Machine-learning estimates, not calculations

Formula	Symmetry	System	Theory	Remark	Charge-state transition level (+2/+1) referenced to the VBM [eV]
HfO2	Pca21	Re on Hf's site next to Y on Hf's site	ML-estimated HSE06 hybrid DFT	shallow levels aren't counted	2.37